Approximate values from a learned model for materials that may not exist (not first-principles results)

With ML-DFT-r2SCAN, we obtain for monoclinic Al2Gd4O9 a high-frequency dielectric constant ε_∞ (r2SCAN) of 3.64.
With ML-DFT-HSE06, we obtain for PtGa4Sr3SeS9 (P21/c) an ε_∞ of 5.23.
With ML-DFT-HSE06, we obtain for SnSr3O5 (I4/mcm) an ε_∞ of 3.42.
With ML-r2SCAN+rVV10 and HSE06, we obtain for TlPSe2S (Immm) an ε_∞ of 6.67.
With ML-DFT-r2SCAN, we obtain for Li5Tl3In2Te10 (P1) a high-frequency dielectric constant ε_∞ (r2SCAN) of 7.83.
Calculations on AlNiY2O6 (P21/c) with ML-r2SCAN+U and HSE06 yield an ε_∞ of 4.84.
With ML-DFT-r2SCAN, we obtain for CuCo2V2Sr3O12 (P-1) a high-frequency dielectric constant ε_∞ (r2SCAN) of 4.91.
Calculations on In2Si6SnSeS9 (P1) with ML-DFT-r2SCAN yield a high-frequency dielectric constant ε_∞ (r2SCAN) of 7.46.
Calculations on NiLa3O6 (P2/m) with ML-DFT-HSE06 yield an ε_∞ of 4.72.
Calculations on InAl2OF7 (Imm2) with ML-DFT-HSE06 yield an ε_∞ of 2.20.
Calculations on Tl2KRbTe2 (C2/m) with ML-r2SCAN and r2SCAN+rVV10 yield an ε_∞ of 6.58.
With ML-DFT-HSE06, we obtain for Ba3MgGeN4 (Pnna) an ε_∞ of 5.64.
With ML-DFT-HSE06, we obtain for Mo8CuK21F47 (Fm-3m) an ε_∞ of 2.03.
With ML-DFT-r2SCAN, we obtain for In2Be2O5 (P1) an ε_∞ of 3.87.
Calculations on ZnRa2O3 (Pnma) with ML-DFT-HSE06 yield an ε_∞ of 3.99.
With ML-DFT-HSE06, we obtain for C10H9NO5S (P-1) an ε_∞ of 2.87.
Calculations on Y2Mg3O5F2 (I4/mmm) with ML-DFT-HSE06 yield an ε_∞ of 3.10.
Calculations on GaIn2Li3Te6 (P-4m2) with ML-r2SCAN and r2SCAN+rVV10 yield an ε_∞ of 6.65.
With ML-DFT-HSE06, we obtain for Na2KCuS4 (Fmm2) an ε_∞ of 4.21.
With ML-DFT-HSE06, we obtain for Hg3ZrBaS4 (F222) an ε_∞ of 6.53.
With ML-DFT-r2SCAN, we obtain for LaOSe (Cmce) an ε_∞ of 6.57.
With ML-PBEsol+U, we obtain for CuAl2O4 (Cmce) an ε_∞ of 4.22.
Calculations on AlPtSe (Pca21) with ML-DFT-r2SCAN yield an ε_∞ of 18.9.
With ML-DFT-HSE06, we obtain for HfTiI6 (C2/m) an ε_∞ of 4.85.
Calculations on GaAlLi2C2 (P4/nmm) with ML-DFT-r2SCAN yield a high-frequency dielectric constant ε_∞ (r2SCAN) of 7.54.
Calculations on Cu2SO4 (C2/c) with ML-DFT-HSE06 yield an ε_∞ of 3.00.
Calculations on AgGaSe2 (P-4m2) with ML-DFT-HSE06 yield an ε_∞ of 7.18.
With ML-DFT-HSE06, we obtain for Gd2PdO4 (P4/ncc) an ε_∞ of 4.89.
With ML-DFT-HSE06, we obtain for Tl3AlSe4 (P63mc) an ε_∞ of 7.58.
With ML-DFT-HSE06, we obtain for Sc2Ca3Sr6S12 (R3) an ε_∞ of 4.67.
Calculations on CuCe2CsS4 (Fm-3m) with ML-DFT-r2SCAN yield a high-frequency dielectric constant ε_∞ (r2SCAN) of 6.20.
Calculations on Sb2Br4 (P-1) with ML-DFT-r2SCAN yield a high-frequency dielectric constant ε_∞ (r2SCAN) of 5.33.